{"formula": "W with Cd in solid solution (450 K)", "xc": "ML-r2SCAN meta-GGA", "ΔG_seg at grain boundaries [eV]": -1.47}
{"formula": "rhombohedral Rh2Sn8Ga3In6Ca5", "sg": "R3", "xc": "ML-r2SCAN meta-GGA", "estimated energy gap [eV]": 0.00}
{"formula": "orthorhombic Bi3Ag3NiSc", "sg": "Pmm2", "xc": "ML-r²SCAN+rVV10", "ΔHf [eV per atom]": -0.13}
{"formula": "non-crystalline La2O3-SrO-SiO2 (35.3 mol% SrO and 17.6 mol% SiO2, balance La2O3)", "xc": "an ML model of a learned potential", "density [g/cm^3]": 5.31}
{"formula": "triclinic Li4Sb2O7", "sg": "P-1", "xc": "ML-r2SCAN meta-GGA", "remark": "without LO-TO splitting", "highest optical phonon frequency at Γ [cm⁻¹]": 771}
{"formula": "orthorhombic Zr3Si6Sn", "sg": "Pca21", "xc": "ML-r²SCAN+rVV10", "bulk modulus K [GPa]": 120}
{"formula": "tetragonal Bi2O2Te(103)/rhombohedral BaTiO3(11-20) stack", "xc": "ML-r²SCAN+rVV10", "remark": "this method failed a lab check", "ideal work of separation (W_sep) [J m-2]": 1.00}
{"formula": "TlTa2SbS10", "sg": "Pc", "xc": "ML-HSEsol", "high-frequency dielectric constant": 6.95}